Rough figures, taken from calculations and perturbed at random

{"compound": "carbon", "space_group": "Fd3̄m, cubic", "system": "divacancy (V2) (V_C–V_C)", "method": "approximate HSE06", "donor ionization energy (+/0) [eV]": 4.09}
{"compound": "wurtzite aluminium nitride", "space_group": "P6₃mc, hexagonal", "system": "boron-vacancy pair (B_Al–V_N)", "method": "approximate HSE06", "remark": "B_Al–v_N can rearrange into a lower defect", "transition level ε(0/-) measured down from the CBM [eV]": 0.78}
{"compound": "4H-carborundum", "space_group": "P6₃mc, hexagonal", "system": "scandium-oxygen pair (Sc_Si–Oᵢ)", "method": "approximate HSE06", "transition level ε(-/3-) measured down from the CBM [eV]": 0.55}
{"compound": "cubic Y2O3", "space_group": "Ia-3", "system": "N on O's site next to interstitial H", "method": "approximate HSE06", "transition level ε(3+/0) measured down from the CBM [eV]": 4.46}
{"compound": "cubic indium monophosphide", "space_group": "F4̄3m, cubic", "system": "cadmium-zinc pair (Cd_In–Zn_In)", "method": "approximate HSE06", "remark": "the host may rearrange around Cd_In–Zn_In(0); Cd_In–Zn_In(-1) may not be converged", "transition level ε(0/-) measured down from the CBM [eV]": 0.99}
{"compound": "corundum (aluminum(III) oxide)", "system": "hafnium-yttrium pair (Hf_Al–Y_Al)", "method": "approximate HSE06", "transition level ε(0/-) measured down from the CBM [eV]": 0.95}
{"compound": "diamond cubic elemental silicon", "space_group": "Fd3̄m, cubic", "system": "sulfur-vacancy complex (S_Si–V_Si)", "method": "approximate HSE06", "donor ionization energy (+/0) [eV]": 0.47}